Rough figures, taken from calculations and perturbed at random

Within approximate HSE06, tin replacing hafnium next to calcium replacing hafnium in monoclinic HfO2 (remark: some electrons of Ca_Hf–Sn_Hf(-4) may be the host's own) is found to have a binding energy (positive if they attract) (Ca_Hf(-2) + Sn_Hf(-2) → Ca_Hf–Sn_Hf(-4)) of -0.94 eV.
Substitutional gallium next to substitutional boron in diamond cubic Si was studied in approximate HSE06, where its binding energy (positive if they attract) (B_Si(-1) + Ga_Si(-1) → B_Si–Ga_Si(-2)) equals -0.31 eV.